Estimates, from a fitted model

Columns: ML-estimated refractive index; ML-estimated room-temperature thermal conductivity [W/(cm K)]; ML-estimated melting temperature T_m [K]; ML-estimated band gap [eV]; ML-estimated highest Raman-active frequency [cm^-1]
PtBr₂ is 2.6 0.0378 677 1.87 250
Rb₃NaFeBr₆ is 1.7 0.0062 734 2.89 200
TmH₁₂Cl₃O₆ is 1.6 0.0132 528 6.54 3300
Cd₂Cu₇Si₃O₁₂F₆ is 1.8 0.0248 1346 3.10 1000
SrBr₂O₆ is 1.7 0.0163 776 5.31 830
Ge₀.₉₇Si₀.₀₃Te is 5.3 0.0163 855 0.67 170
CdS2N2 is 2.2 0.0222 666 2.87 1500
GdNi2SbO6 [I4/m] is 2.1 0.0420 2042 2.93 710
Ca₃H₂S₁₃B₆ is 2.2 0.0237 870 3.47 1700
Zn3S2Br2O6 is 1.8 0.0175 853 4.80 1000
K₃HoI₆ is 1.8 0.0061 905 3.84 170
YS₄As is 2.4 0.0243 1154 2.43 450
Cs2CuI4(H2O)2 [P42/mnm] is 1.8 0.0058 585 2.79 2100
FeSi2HO6 is 1.8 0.058 1206 2.99 1900
Nd₁.₆Sm₀.₄O₃ is 2.1 0.0215 2437 4.70 560
RbInGe2O6 is 1.7 0.0343 1611 4.17 900
SbF₅ is 1.4 0.0257 374 6.38 750
LiLaSi₂O₆ is 1.7 0.0277 1627 7.41 1100
F₃H₄NZn is 1.5 0.0186 578 7.06 2500
CuSr(SO4)2 is 1.6 0.0235 1120 3.19 1300
La₁.₃₄Nd₀.₆₆Zr₂O₇ is 2.1 0.0148 2444 4.87 760
SeF6 is 1.3 0.0147 154 6.77 840
(PH₄)₂Cd₂(SO₄)₃ is 1.6 0.0098 697 5.36 2800
Br₂O is 2.4 0.0173 321 2.07 640